Task: estimate the ML-r2SCAN result for SrY2F8 (P4/mmm).
Answer: hole mass (in the ab plane) 2.90 m_e

Q: What does ML-r2SCAN+rVV10 give for tetragonal In5CuTe8 (P-42m)?
A: The hole mass (in the ab plane) is 0.57 m_e.

Q: What does ML-r2SCAN give for tetragonal NaCs2ClF6 (I4/mmm)?
A: The hole mass (in the ab plane) is 10.8 m_e.

Q: What does ML-r2SCAN+U+rVV10 give for trigonal VRuCl6 (P31m)?
A: The hole mass (in the ab plane) is 5.4 m_e.

Q: What does ML-r2SCAN give for SrRhTeO6 (P-31c)?
A: The hole mass (in the ab plane) is 3.2 m_e.

Q: What does ML-r2SCAN give for tetragonal CuCeNTe (P4/nmm)?
A: The hole mass (in the ab plane) is 0.44 m_e.

Q: What does ML-r2SCAN+rVV10 give for trigonal MgLaCsBr6 (P-31c)?
A: The hole mass (in the ab plane) is 10.9 m_e.

Task: estimate the ML-r2SCAN result for tetragonal Ru2NpNaO8 (I-4).
Answer: hole mass (in the ab plane) 2.88 m_e

Q: What does ML-r2SCAN give for KNpO2(CO3) (P63/mmc)?
A: The hole mass (in the ab plane) is 36 m_e.

Q: What does ML-r2SCAN give for rhombohedral La3Sr2Sb3O14 (R-3m)?
A: The hole mass (in the ab plane) is 2.72 m_e.

Task: estimate the ML-r2SCAN+rVV10 result for trigonal HoLaBa3S6 (P-3m1).
Answer: hole mass (in the ab plane) 1.88 m_e

Task: estimate the ML-r2SCAN+rVV10 result for PtOS (R-3m).
Answer: hole mass (in the ab plane) 2.12 m_e

Task: estimate the ML-r2SCAN result for rhombohedral PaLiO3 (R3m).
Answer: hole mass (in the ab plane) 1.76 m_e

Task: estimate the ML-r2SCAN+rVV10 result for tetragonal AsO5P (P4/n).
Answer: hole mass (in the ab plane) 4.3 m_e

Task: estimate the ML-r2SCAN result for tetragonal CuBi2AgO2Se2 (P-4m2).
Answer: hole mass (in the ab plane) 0.66 m_e

Q: What does ML-r2SCAN give for Pr2O2(CN2) (P-3m1)?
A: The hole mass (in the ab plane) is 3.6 m_e.